Properties predicted by machine learning for possibly hypothetical materials.

crystal  symmetry  functional  result
WPd6Pt2  Amm2  ML-DFT (r2SCAN)  bare plasma frequency ωpl 3.64 eV
Ac2Ge2O7  P1  ML-r2SCAN+rVV10  formation enthalpy -2.85 eV/atom
BaTi3Mn2Co2Ge4  Pbcn  ML-GW (G0W0@HSE06)  predicted Eg 0.18 eV
Sc3AgGa3  C2/m  ML-DFT (r2SCAN)  bulk modulus 88 GPa